Approximate values from a learned model for materials that may not exist (not simulated directly)

crystal	space group	theory	remark	result
AgCd$_{2}$InS$_{4}$	I$\bar{4}$2m, No. 121	ML-r²SCAN	-	predicted band-gap energy 1.13 eV
a-SiO$_{2}$/a-HfO$_{2}$ heterostructure with a ternary oxide interlayer of 75 cation% In and 25 cation% Sc	-	ML-r²SCAN	a learned potential made the glass; this method failed a lab check; the HfO2 is largely crystalline	V$_{t}$ shift -0.135 V